Estimates, from a fitted model

ML-estimated bandgap [eV]:
KRe0.8Cl0.2O4 3.99
NdCuHSe 1.54
Ba3Gd1.6Tb0.4P4S16 (Pbcn) 3.38
Ba2Cr0.04Sc0.96AlSe5 2.10
Ag3SeBr 0.83
Sc0.94Sb0.06AgS2 (P-3m1) 1.85
BeGa2Se2.4Te1.6 2.26
Ta24VO41 0.37
Ba3P2(SeO4)4 5.00
Li2SiSeO6 5.45
Ga4Bi2Pb3S12 1.76
Eu4GaSbSe9 1.13
CrCuP1.8As0.2O6 2.14
Ca2Cd6Sn3Sb2S17 1.94
AlCuGeS4 2.60
NaSm(IS3)2 1.96
CeH2S 2.08
Mg2Zn2(SO5)3 7.00
CsGdSb4 0.48
Ir0.1Ge0.9O2 3.23
CuHg0.8Pb0.2SI 1.67
Ca0.8Sr0.2Be2As2 1.26
Zn2GaAgS4 2.81
Gd1.2Sc0.8Se3 1.16